Surrogate-model predictions for known or invented materials (not simulated directly).

We ran ML-r2SCAN meta-GGA on FrAs5 (Pmc21) and found that its electron effective mass is 0.55 mₑ.

When Ca2WO5 (P21/c) is calculated with ML-DD-r²SCANH with spin-orbit coupling, the predicted VBM–CBM gap is 5.32 eV.

We ran ML-r²SCAN with HSE06's shift on amorphous Ag45In38Zn13Al4 oxide (remark: a learned potential made the glass; this method failed a lab check) and found that its predicted optical gap E_opt from Tauc extrapolation is 1.84 eV.

We ran ML-r²SCAN with HSE06 band edges on a Sc3RuC4 contact on ZnO (000-1) (remark: this method failed a lab check) and found that its E_c − E_F at the interface is -0.10 eV.

We ran ML-r2SCAN meta-GGA on Zn2TeSe (P-4m2) and found that its static dielectric constant ε_0 is 10.2.

We ran ML-r²SCAN with HSE06 band edges on a Ni2Ga3 contact on GaP (100) (remark: this method failed a lab check) and found that its E_c − E_F at the interface is 1.25 eV.

When Ce(111) on MgGa2O4(001) (spinel structure) is calculated with ML-r²SCAN+rVV10 with HSE06 band edges, the E_c − E_F at the interface is 0.52 eV.

When the Pt (111)/MgTiO3 (0001) interface is calculated with ML-r²SCAN+rVV10 (remark: this method failed a lab check), the ideal work of separation is 0.88 J m-2.

We ran ML-r²SCAN+rVV10 on SnBr2 (C2/m) and found that its shear modulus μ is 7.5 GPa.

We ran ML-DD-RSH-CAM on a Zn dopant on a Ga site in In3GaN4 (Cm) (remark: further charges may be stable) and found that its (0/-) CTL above the VBM is 0.14 eV.

We ran ML-r2SCAN meta-GGA on amorphous SiO2/HfO2 with an oxide layer of 75% Nb and 25% Ti (remark: a learned potential made the glass; this method failed a lab check; the HfO2 is largely crystalline) and found that its ΔVt is -0.198 V.

When Ta2HfSe4S2 (P3m1) is calculated with ML-r²SCAN+rVV10, the unscreened plasma frequency is 1.86 eV.

We ran ML-r2SCAN meta-GGA on an amorphous SiO2–HfO2 dielectric stack incorporating a layer of Ta–B–O with cation fractions of 75% Ta and 25% B (remark: a learned potential made the glass; this method failed a lab check; the HfO2 is largely crystalline) and found that its ΔVt is -0.211 V.

When non-crystalline Al0.69In0.24Hf0.07O1.535 is calculated with ML-r²SCAN with HSE06's shift (remark: a learned potential made the glass; this method failed a lab check), the predicted optical gap E_opt from Tauc extrapolation is 4.09 eV.

When amorphous Al51Hf38Si11 oxide is calculated with ML-r²SCAN+rVV10 (remark: a learned potential made the glass), the mass density ρ_m is 5.87 g/cm³.

We ran ML-r²SCAN+rVV10 on C11H18Cl3N2NbO2 (P-1) (remark: without LO-TO splitting) and found that its top zone-centre optical mode is 3227 cm⁻¹.

We ran ML-r2SCAN meta-GGA on BiZrSbO6 (P-31c) and found that its static dielectric constant ε_0 is 39.3.

When Hf2ZrFeMg2Al3 (Amm2) is calculated with ML-r2SCAN meta-GGA, the shear modulus μ is 59 GPa.

When zinc-blende potassium chloride is calculated with ML-r²SCAN+rVV10 (remark: without LO-TO splitting), the top zone-centre optical mode is 162 cm⁻¹.

We ran ML-r²SCAN+rVV10 on non-crystalline AlSiYBOxNy (Al:Si:Y:B = 42:38:12:8, O:N = 50:50) (remark: a learned potential made the glass) and found that its elastic modulus (E) is 160 GPa.

When an IrP3 (100)/In4Sn3O12 (001) junction is calculated with ML-r²SCAN+rVV10 (remark: this method failed a lab check), the ideal work of separation is 1.62 J m-2.

We ran an ML model of the study of a defect (r²SCAN+rVV10, against HSE06's band edges, with one trapped carrier's self-interaction removed) on a F dopant on a Se site in ZnInAl2AsSe4 (P1) (remark: further charges may be stable) and found that its defect formation energy for a midgap Fermi level, minimized over the allowed atomic chemical potentials is 1.51 eV.

When Hg on Be's site in HgBeSe2 (I-42d) is calculated with ML-HSE06 hybrid DFT (remark: further charges may be stable), the (+/0) CTL above the VBM is 0.01 eV.

We ran ML-r²SCAN+rVV10 on non-crystalline Si–B (7 at.% Si and 93 at.% B, ρ = 2.146 g/cm³) (remark: a learned potential made the glass) and found that its E_form is 0.29 eV/atom.